Approximate values from a learned model for materials that may not exist (not first-principles results).

[ML-r2SCAN+U] CdSiO3 (space group #148): predicted bandgap energy = 3.3 eV
[ML-r2SCAN meta-GGA] LaC9 (space group #164): predicted bandgap energy = 0.0 eV
[ML-r2SCAN meta-GGA] Ba12Fe2Sb4Pd6Rh3 (space group #1): predicted bandgap energy = 0.0 eV
[ML-r2SCAN meta-GGA] CaTiMg4 (space group #216): predicted bandgap energy = 0.0 eV
[ML-r2SCAN+rVV10] Si2O3Cl2 (space group #148): predicted bandgap energy = 6.5 eV
[ML-r2SCAN meta-GGA] Sc6IrZn5 (space group #65): predicted bandgap energy = 0.0 eV
[ML-r2SCAN meta-GGA] BAl7V24O72 (space group #2): predicted bandgap energy = 2.7 eV
[ML-r2SCAN+U] Mg4Fe3CoTe8 (space group #9): predicted bandgap energy = 1.0 eV